Neural-network predictions (not first-principles results)

[ML-r²SCAN] amorphous SiO2/HfO2 stack with an oxide layer whose cations are 75% yttrium and 25% dysprosium (remark: a learned potential made the glass; this method failed a lab check; the HfO2 is largely crystalline): Vth change = -0.390 V
[ML-r2SCAN+rVV10] Rh5AgIn6 (#47): shear elastic modulus = 54 GPa
[ML-r²SCAN] Ba8Y3ScGa4Te20 (#156), neutral Ga vacancy, gallium chemical potential at its upper limit: E_form = 2.37 eV
[ML-r2SCAN+rVV10 with HSE06 band edges] monolayer SnS2 in contact with In(001) (remark: this method failed a lab check): n-SBH = 0.20 eV